Machine-learning estimates, not calculations

## rutile SnO2, C_O-Zr_Sn pair
estimated HSE06 results
remark: shallow levels aren't counted
+4/+2 level below the conduction band minimum: 1.28 eV

## cuprite Cu2O, Sn replacing a Cu atom paired with a N_i interstitial
ML-predicted HSE06 results
fixed-charge binding energy (q = 0): 1.07 eV

## zinc-blende GaAs, substitutional Si on the Ga sublattice next to an extra, interstitial Cu atom
ML-predicted HSE06 results
remark: shallow levels aren't counted
position of the +2/0 level above the VBM: 0.88 eV

## zinc-blende InP, Ga_In substitutional defect with Mg occupying one In site as its nearest neighbour
ML-estimated HSE06 results
binding energy of the -1 complex: -0.01 eV

## wurtzite AlN, As substituting for N next to S substituting for N
estimated HSE06 results
binding energy at E_F = the valence band's top: -0.95 eV

## zinc-blende SiGe in F-43m, vanadium (V, which isn't a vacancy) on Si's site next to interstitial vanadium (V, which isn't a vacancy), an ordered alloy
ML-HSE results
pairing energy (neutral defects, positive means attraction): 1.41 eV

## 4H-SiC, nearest-neighbour pair of the Al-on-Si substitution and the F_i defect
ML-predicted HSE06 results
complex binding energy, Al_Si(-1) + F_i(+1) → Al_Si–F_i(0): 1.04 eV

## baddeleyite-type HfO2, complex of Mn substituting for Hf and In at a site normally held by Hf at nearest-neighbour separation
surrogate HSE06 results
remark: shallow levels aren't counted
transition level above valence band (+1/0): 0.75 eV

## wurtzite GaN, one S atom in place of a host N atom and Sb at a site normally held by Ga on neighbouring sites
ML-predicted HSE06 results
remark: shallow levels aren't counted
transition level for +2/+1 relative to the VBM: 2.87 eV

## cubic BN, nearest-neighbor pair of a Zr atom occupying a B site and a Mg atom occupying a B site
ML-predicted HSE06 results
remark: shallow levels aren't counted
0/-1 thermodynamic level (from VBM): 5.23 eV

## anatase TiO2 in I41/amd, Si on Ti's site next to Ta on Ti's site
surrogate HSE06 results
binding energy of the complex formed via Si_Ti(+1) + Ta_Ti(+1) → Si_Ti–Ta_Ti(+2): -0.01 eV

## ZrO2 in P21/c, vanadium migration by the interstitial mechanism, monoclinic, charge +5
surrogate DFT-r2SCAN results
migration barrier: 1.97 eV